ML estimates for possibly hypothetical materials (not first-principles results)

[ML-HSE06 + SOC] junction between Al0.5Ga0.5As0.125P0.875 and MgS (substrate: GaAs(001)) (remark: this method failed a lab check): hole barrier from the first layer into the second = 2.14 eV
[ML-HSE06 + SOC] junction between InGaSb (50% In) and InAlSb (18.75% In) (substrate: GaSb(001)) (remark: this method failed a lab check): hole barrier from the first layer into the second = 0.44 eV
[ML-HSE06 + SOC] In0.3125Ga0.6875Sb/In0.5Al0.5As on AlAs0.5625Sb0.4375(001) (remark: this method failed a lab check): hole barrier from the first layer into the second = 1.27 eV
[ML-HSE06 + SOC] junction between InAlP (93.75% In) and AlAsSb (68.75% Sb) (substrate: GaAs(001)) (remark: this method failed a lab check): hole barrier from the first layer into the second = -0.82 eV
[ML-HSE06 + SOC] junction between ZnMgSe (43.75% Zn) and InAlAs (43.75% In) (substrate: InP(001)) (remark: this method failed a lab check): hole barrier from the first layer into the second = -1.12 eV
[ML-HSE06 + SOC] junction between CdMgS (18.75% Cd) and Al0.625Ga0.375As0.4375Sb0.5625 (substrate: GaAs(001)) (remark: this method failed a lab check): hole barrier from the first layer into the second = -2.49 eV
[ML-HSE06 + SOC] junction between Zn0.0625Cd0.3125Mg0.625S and Hg0.5625Zn0.125Mg0.3125S0.875Se0.125 (substrate: GaAs(001)) (remark: this method failed a lab check): hole barrier from the first layer into the second = -0.79 eV
[ML-HSE06 + SOC] Al0.5625Ga0.4375As0.625P0.375/In0.5Ga0.5As0.3125P0.6875 on InP(001) (remark: this method failed a lab check): hole barrier from the first layer into the second = -0.04 eV